Calculated results with some random noise added

approximate HSE06 gives one Ca atom in place of a host Ga atom paired with the N-on-O substitution at nearest-neighbour distance in monoclinic Ga2O3 a charge-conserving binding energy for Ca_Ga(-1) + N_O(-1) → Ca_Ga–N_O(-2) of -0.93 eV.
approximate r2SCAN predicts that Pd on interstitial sites in charge state 0 in Si (diamond-cubic) has a migration barrier (in all three dimensions) of 0.28 eV.